Values estimated by a neural network:

## CuIn$_4$ (space group Ccce, No. 68)
ML-r²SCAN results
electrical resistivity at 300 K: 15 μΩ cm

## BeGeTa$_4$ (space group P4/mcc, No. 124)
ML-PBEsol results
electrical resistivity at 300 K: 44 μΩ cm

## Mn2B2C (space group Cmcm, orthorhombic)
ML-PBEsol results
electrical resistivity at 300 K: 47 μΩ cm

## Dy$_2$Ni$_2$Sn (space group P4/mbm, No. 127)
ML-r²SCAN results
electrical resistivity at 300 K: 30 μΩ cm

## Ba$_2$NiPd (space group R3m, No. 160)
ML-PBEsol results
electrical resistivity at 300 K: 29 μΩ cm

## Ge$_4$Mg$_4$Ni$_7$U (space group Cm, No. 8)
ML-r²SCAN results
electrical resistivity at 300 K: 61 μΩ cm

## Re$_3$Ti (space group Fm-3m, No. 225)
ML-PBEsol + SOC results
electrical resistivity at 300 K: 12 μΩ cm

## Ge$_2$In$_2$Na$_3$Sb$_4$ (space group P-3m1, No. 164)
ML-r²SCAN results
electrical resistivity at 300 K: 102 μΩ cm

## Br$_6$La$_6$Pb$_6$Sr (space group Cmm2, No. 35)
ML-r²SCAN results
electrical resistivity at 300 K: 72 μΩ cm

## CuNi$_2$Sc$_6$ (space group Pm, No. 6)
ML-r²SCAN results
electrical resistivity at 300 K: 189 μΩ cm

## Al$_3$In$_3$LaSr (space group Pm-3m, No. 221)
ML-r²SCAN results
electrical resistivity at 300 K: 22 μΩ cm

## CaZn$_5$ (space group P4mm, No. 99)
ML-r²SCAN results
electrical resistivity at 300 K: 11 μΩ cm

## Ga8Ag8Sn7Ge (space group P1)
ML-r²SCAN results
electrical resistivity at 300 K: 35 μΩ cm

## Ir$_3$NiSc$_4$ (space group I4/mmm, No. 139)
ML-r²SCAN results
electrical resistivity at 300 K: 9 μΩ cm

## CaFe3Ge2 (space group P63/mmc)
ML-PBEsol results
electrical resistivity at 300 K: 23 μΩ cm

## ordered Hf$_{0.5}$Zr$_{0.5}$B$_2$ (space group P6/mmm, No. 191)
ML-r²SCAN results
electrical resistivity at 300 K: 6 μΩ cm